Properties predicted by machine learning for real and hypothetical materials (not first-principles results).

* Zn3NiFe8O16 (P-4m2, #115), 300 K: ML-r²SCAN+U lattice thermal conductivity without isotope scattering 18.9 W/mK
* CsInTe2 (I4/mcm, #140): ML-r2SCAN mean κ_lat at room temperature with no phonon–isotope scattering (r2SCAN phonon BTE) 1.22 W/mK